Estimates, from a fitted model

compound | ML-estimated band gap [electron volts]
LiGdEuTe3 = 1.48
Cs3Sb2 = 0.65
PbGaO2Br = 3.41
Ba2ScInTe5 = 1.23